Predictions of a model fitted to DFT for real and hypothetical materials (not calculations):

amorphous Ba₀.₆₇Sr₀.₃₃O was studied in ML-r²SCAN+rVV10 (remark: a learned potential made the glass), where its energy of formation ΔEf equals -2.72 eV per atom.
Within ML-r2SCAN meta-GGA, the (20-1) surface of Th4Ga2Ru4O (space group C2/m) is found to have a work function Φ of 3.16 eV.